Ir2Si on CdS(0001) by ML-r2SCAN with HSE06 band edges (remark: this method failed a lab check) → E_c − E_F at the interface 0.38 eV
La2Ni3 in contact with AlAs(110) by ML-r2SCAN with HSE06 band edges (remark: this method failed a lab check) → E_c − E_F at the interface 0.70 eV
BaSi on AlGaN2(000-1) by ML-r2SCAN with HSE06 band edges (remark: this method failed a lab check) → E_c − E_F at the interface 2.27 eV
PdSb2 in contact with Ge(110) by ML-r2SCAN with HSE06 band edges (remark: this method failed a lab check) → E_c − E_F at the interface 0.69 eV
HfW2 in contact with InGaP2(001) by ML-r2SCAN with HSE06 band edges (remark: this method failed a lab check) → E_c − E_F at the interface 0.70 eV
V3Ir in contact with CdS(0001) by ML-r2SCAN with HSE06 band edges (remark: this method failed a lab check) → E_c − E_F at the interface -0.20 eV
CoSi in contact with c-BN(001) by ML-r2SCAN with HSE06 band edges (remark: this method failed a lab check) → E_c − E_F at the interface 3.07 eV
ZrB2 on GaN(000-1) by ML-r2SCAN with HSE06 band edges (remark: this method failed a lab check) → E_c − E_F at the interface -0.08 eV
Pt3Sn in contact with Si(001), with Hf segregation by ML-r2SCAN with HSE06 band edges (remark: this method failed a lab check) → E_c − E_F at the interface 0.57 eV
YSb on InGaP2(001) by ML-r2SCAN with HSE06 band edges (remark: this method failed a lab check) → E_c − E_F at the interface 0.78 eV
Cu2As in contact with N-terminated diamond(110) by ML-r2SCAN with HSE06 band edges (remark: this method failed a lab check) → E_c − E_F at the interface 2.34 eV
Hf2Au in contact with GaN(000-1) by ML-r2SCAN with HSE06 band edges (remark: this method failed a lab check) → E_c − E_F at the interface 0.43 eV
Sc in contact with 6H-SiC(0001) by ML-r2SCAN with HSE06 band edges (remark: this method failed a lab check) → E_c − E_F at the interface 1.10 eV
NbH2 on O-terminated diamond(111) by ML-r2SCAN with HSE06 band edges (remark: this method failed a lab check) → E_c − E_F at the interface 3.90 eV
Eu in contact with Ge(111) by ML-r2SCAN with HSE06 band edges (remark: this method failed a lab check) → E_c − E_F at the interface 0.51 eV
Y5Sn3 in contact with SiGe(110) by ML-r2SCAN with HSE06 band edges (remark: this method failed a lab check) → E_c − E_F at the interface 0.55 eV
TaPt3 in contact with 4H-SiC(0001) by ML-r2SCAN with HSE06 band edges (remark: this method failed a lab check) → E_c − E_F at the interface 1.69 eV
WC on Ge(111) by ML-r2SCAN with HSE06 band edges (remark: this method failed a lab check) → E_c − E_F at the interface 0.58 eV
RhSi in contact with diamond(111) by ML-r2SCAN with HSE06 band edges (remark: this method failed a lab check) → E_c − E_F at the interface 4.45 eV
VN in contact with SiGe(001) by ML-r2SCAN with HSE06 band edges (remark: this method failed a lab check) → E_c − E_F at the interface 0.89 eV
ErH2 in contact with InAs(001) by ML-r2SCAN with HSE06 band edges (remark: this method failed a lab check; 4f levels left out) → E_c − E_F at the interface -0.64 eV
LaIr5 on 3C-SiC(001) by ML-r2SCAN with HSE06 band edges (remark: this method failed a lab check) → E_c − E_F at the interface 0.52 eV
WIr in contact with InGaP2(110) by ML-r2SCAN with HSE06 band edges (remark: this method failed a lab check) → E_c − E_F at the interface 0.76 eV
RhSi on Ge(001) by ML-r2SCAN with HSE06 band edges (remark: this method failed a lab check) → E_c − E_F at the interface 0.64 eV
ReO3 in contact with α-Ga2O3(11-20) by ML-r2SCAN with HSE06 band edges (remark: this method failed a lab check) → E_c − E_F at the interface 1.98 eV
Pd3Sn in contact with Ge(001) by ML-r2SCAN with HSE06 band edges (remark: this method failed a lab check) → E_c − E_F at the interface 0.62 eV
Ti3AlC2 in contact with Si(001) by ML-r2SCAN with HSE06 band edges (remark: this method failed a lab check) → E_c − E_F at the interface 0.33 eV
VB2 in contact with Si(111) by ML-r2SCAN with HSE06 band edges (remark: this method failed a lab check) → E_c − E_F at the interface 0.56 eV
LaS in contact with 3C-SiC(110) by ML-r2SCAN with HSE06 band edges (remark: this method failed a lab check) → E_c − E_F at the interface 0.77 eV
VZn3 in contact with 6H-SiC(000-1) by ML-r2SCAN with HSE06 band edges (remark: this method failed a lab check) → E_c − E_F at the interface 1.46 eV
Hf2Ga3 on N-terminated diamond(110) by ML-r2SCAN with HSE06 band edges (remark: this method failed a lab check) → E_c − E_F at the interface 2.63 eV
PtTe2 in contact with InGaP2(001) by ML-r2SCAN with HSE06 band edges (remark: this method failed a lab check) → E_c − E_F at the interface 1.04 eV